AuO3 (Pm-3m), neutral O vacancy, O-rich
functional: ML-r²SCAN
formation energy: -0.26 eV

VMo3Cr4 (P-31m)
functional: ML-r²SCAN
estimated bandgap: 0.00 eV

amorphous Sb13Ge5Se82
functional: ML-r²SCAN+D3
remark: a learned potential made the glass
ΔE_form: -0.02 eV atom⁻¹

Na3SnBi2 (Pmma)
functional: ML-r²SCAN+rVV10
shear modulus of elasticity: 16.6 GPa

La4MgZn3 (Pmmm)
functional: ML-r²SCAN
bulk modulus B_0: 43.3 GPa

CsTlSe2 (10-10) (P6_3/mmc)
functional: ML-r²SCAN
VBM depth below vacuum: 4.35 eV

C13H9N4S3 (P-1)
functional: ML-HSE
estimated bandgap: 1.25 eV

Ba2Nd2O5 (P4/mmm), at 300 K
functional: ML-r²SCAN
lattice thermal conductivity κ_l in the absence of isotopic disorder: 1.98 W/mK

Ca3Mg3Sc2In3Ir3 (I4/mmm)
functional: ML-r²SCAN
Drude plasma frequency: 3.28 eV

NiAu2As2 (P2/m)
functional: ML-GGA-PBEsol
shear modulus of elasticity: 26.7 GPa

TiZnSi3Ni2GeO13 (P-1), at 300 K
functional: ML-r²SCAN+U
lattice thermal conductivity κ_l in the absence of isotopic disorder: 6.1 W/mK

melt-quenched amorphous Si0.54Se0.46
functional: ML-r²SCAN with HSE06's shift
remark: a learned potential made the glass; this method failed a lab check
estimated band gap energy by the Tauc method: 1.89 eV

MnCoP2O9 (Cmmm)
functional: ML-r²SCAN+U
estimated bandgap: 0.23 eV

Zn6InGa (P4/mmm)
functional: ML-r²SCAN
formation energy per atom: 0.08 eV atom⁻¹

Co3Si5 (I4/m)
functional: ML-GGA-PBEsol
shear modulus of elasticity: 91 GPa

Cs2WI6 (Fm-3m), (111) surface
functional: ML-r²SCAN+rVV10
electron work function: 5.14 eV

melt-quenched amorphous Ge0.48Se0.37S0.15
functional: ML-r²SCAN with HSE06's shift
remark: a learned potential made the glass; this method failed a lab check
estimated band gap energy by the Tauc method: 0.95 eV

Nb2Al2VCo4Ir3 (120) (Amm2)
functional: ML-RPBE
DFT (RPBE) adsorption energy for C*: 1.34 eV

a-ZrO2–crystalline Hf3Al interface
functional: ML-r²SCAN
remark: a learned potential made the glass; this method failed a lab check
gate electrode EWF: 3.60 eV

Th5Ag2Tl (110) (I4/mcm)
functional: ML-r²SCAN
surface energy γ: 1.14 J/m²

Ca2HgZnS4 (P-1)
functional: ML-r²SCAN+rVV10
formation energy per atom: -1.43 eV atom⁻¹

AlTaO4 (C2/m), bismuth in an interstitial position
functional: an ML model of the study of a defect (r²SCAN, against HSE06's band edges, with one trapped carrier's self-interaction removed)
remark: further charges may be stable
defect formation energy for a midgap Fermi level, minimized over the allowed atomic chemical potentials: 3.06 eV

LaMg2(110) deposited on SrAu2O4(101)
functional: ML-r²SCAN+rVV10 with HSE06 band edges
remark: this method failed a lab check
Schottky barrier to the conduction band: 0.78 eV

InP(100) on SiGe(110)
functional: ML-r²SCAN+rVV10 with HSE06 band edges
E_v(InP) - E_v(SiGe): -0.70 eV

Sc2IrMo3Ge4 (P-4m2)
functional: ML-r²SCAN
Drude plasma frequency: 2.83 eV

a-Fe0.64B0.23P0.13
functional: ML-r²SCAN
remark: a learned potential made the glass; the modulus is about 15% above a fully relaxed glass's
tensile modulus: 182 GPa

Ba0.5Sr0.5Zr0.5Sn0.5O3/Ba0.5Pb0.5Zr0.5Hf0.5O3 on Ba0.5Pb0.5Zr0.5Hf0.5O3(001)
functional: an ML model of a dielectric-dependent hybrid with spin–orbit coupling
remark: this method failed a lab check
E_v(Ba0.5Sr0.5Zr0.5Sn0.5O3) - E_v(Ba0.5Pb0.5Zr0.5Hf0.5O3): -0.91 eV

Pt3Sn(111)/PtTe2 monolayer contact
functional: ML-r²SCAN+rVV10 with HSE06 band edges
remark: this method failed a lab check
Schottky barrier to the conduction band: 0.86 eV

LaPO4 (P2_13), lanthanum on the oxygen site
functional: ML-HSE
remark: further charges may be stable
E(0/-1) - E_VBM: 5.35 eV

RhNbO4 (I4_1md)
functional: ML-r²SCAN
electron band mass: 2.00 m_e

Cr3ICl2O3 (Cmm2)
functional: ML-r²SCAN+U+rVV10 and HSE06
optical permittivity ε_opt: 4.59

ZnBeSi2N4 (I-4), at 300 K
functional: ML-r²SCAN
lattice thermal conductivity κ_l in the absence of isotopic disorder: 59 W/mK